Surrogate-model predictions

compound  theory  remark  result
P-6m2 WC(10-10) on Fm-3m Pt(110)  ML-estimated r²SCAN+rVV10  -  work of separation per unit area 4.83 J/m²
Pna21 BeSiN2(010) on Pm-3m Ca3BiN(100)  ML-estimated r²SCAN+rVV10  -  work of separation per unit area 2.09 J/m²
cubic Fe(100)/rhombohedral BaSnF₆(112̄0) junction  ML-estimated r²SCAN+rVV10  this method failed a lab check: work of separation  work of separation per unit area 0.61 J/m²
cubic Laves phase NdMg₂(111)/tetragonal HgI₂(001) junction  ML-estimated r²SCAN+rVV10  this method failed a lab check: work of separation  work of separation per unit area 1.78 J/m²
P4/nmm LaOF(100) on I4/mmm Sr3Ti2O7(001)  ML-estimated r²SCAN+rVV10  -  work of separation per unit area 1.33 J/m²
hexagonal Nb₂AlC(0001)/hexagonal Ba₄Ta₂O₉(0001) junction  ML-estimated r²SCAN+rVV10  this method failed a lab check: work of separation  work of separation per unit area 0.65 J/m²
orthorhombic Pd₇Se₄(010)/Chevrel-phase Mo₃Te₄(011̄2) junction  ML-estimated r²SCAN+rVV10  -  work of separation per unit area 1.11 J/m²
rhombohedral Bi(0001)/rhombohedral RbHoS₂(101̄4) junction  ML-estimated r²SCAN+rVV10  this method failed a lab check: work of separation  work of separation per unit area 0.33 J/m²
trigonal CaO₂H₂(0001)/zircon GdVO₄(100) junction  ML-estimated r²SCAN+rVV10  -  work of separation per unit area 0.52 J/m²
Fe(110)/Al-ended 211 MAX-structured V₂AlC(0001)  ML-estimated r²SCAN+rVV10  this method has passed no lab check, and failed one on pairs that react  interface separation energy 4.09 J/m²
Ti(0001)/anti-CdI2-structured Ta₂C(011̄1)  ML-estimated r²SCAN+rVV10  this method has passed no lab check, and failed one on pairs that react  interface separation energy 4.41 J/m²
orthorhombic Y₃GaO₆(110)/orthorhombic K₂PtS₂(001) junction  ML-estimated r²SCAN+rVV10  -  work of separation per unit area 0.91 J/m²
Rh(111)/Al-ended 211 MAX-structured Ti₂AlC(0001)  ML-estimated r²SCAN+rVV10  this method has passed no lab check, and failed one on pairs that react  interface separation energy 5.03 J/m²
P6/mmm YCo5(0001) on Fm-3m InTe(110)  ML-estimated r²SCAN+rVV10  -  work of separation per unit area 2.16 J/m²
tetragonal SnF₄(001)/hexagonal YSF(0001) junction  ML-estimated r²SCAN+rVV10  -  work of separation per unit area 0.36 J/m²
cubic LiZn(111)/cubic Pd₁₃Te₃(111) junction  ML-estimated r²SCAN+rVV10  -  work of separation per unit area 3.11 J/m²
hexagonal close-packed Os(101̄1)/chalcopyrite CaGeN₂(110) junction  ML-estimated r²SCAN+rVV10  this method failed a lab check: work of separation  work of separation per unit area 2.64 J/m²
P63/mmc Cd(0001) on P42/nmc Nb4O5(100)  ML-estimated r²SCAN+rVV10  -  work of separation per unit area 1.98 J/m²
NaCl-type HgPo(110)/half-Heusler YNiSb(110) junction  ML-estimated r²SCAN+rVV10  this method failed a lab check: work of separation  work of separation per unit area 2.03 J/m²
orthorhombic GdScO₃(100)/scheelite-type SrZnF₄(112) junction  ML-estimated r²SCAN+rVV10  -  work of separation per unit area 1.63 J/m²
P21/m V2O5(001) on F-43m ZnTe(110)  ML-estimated r²SCAN+rVV10  -  work of separation per unit area 0.47 J/m²
I4/mmm In(101) on P-421m AgYTe2(001)  ML-estimated r²SCAN+rVV10  this method failed a lab check: work of separation  work of separation per unit area 0.49 J/m²
cubic Laves phase MgCu₂(111)/rhombohedral KLaS₂(101̄4) junction  ML-estimated r²SCAN+rVV10  this method failed a lab check: work of separation  work of separation per unit area 0.98 J/m²
rock-salt ThGe(100)/half-Heusler YNiSb(100) junction  ML-estimated r²SCAN+rVV10  this method failed a lab check: work of separation  work of separation per unit area 2.61 J/m²
sulvanite-type Cu₃TaTe₄(100)/B3 AlSb(100) junction  ML-estimated r²SCAN+rVV10  -  work of separation per unit area 0.9 J/m²
fcc Cu(110)/β-Ta₂N(0001) junction  ML-estimated r²SCAN+rVV10  -  work of separation per unit area 4.43 J/m²
TaN(101̄0) [P6̄2m]/Chevrel-phase Mo₃Te₄(011̄2) junction  ML-estimated r²SCAN+rVV10  -  work of separation per unit area 1.52 J/m²
hexagonal Zr(101̄0)/bct In(110) junction  ML-estimated r²SCAN+rVV10  -  work of separation per unit area 2.52 J/m²
hexagonal Zn(0001)/hexagonal Co(101̄1) junction  ML-estimated r²SCAN+rVV10  -  work of separation per unit area 3.45 J/m²
eulytine-type Bi₄Ge₃O₁₂(100)/orthorhombic ZnAs(100) junction  ML-estimated r²SCAN+rVV10  -  work of separation per unit area 0.9 J/m²
monoclinic Pt₃Si(111̄)/cubic Ir(111) junction  ML-estimated r²SCAN+rVV10  -  work of separation per unit area 4.14 J/m²
CrB-type NiB(110)/wurtzite-stannite Cu₂MgSiS₄(010) junction  ML-estimated r²SCAN+rVV10  this method failed a lab check: work of separation  work of separation per unit area 1.33 J/m²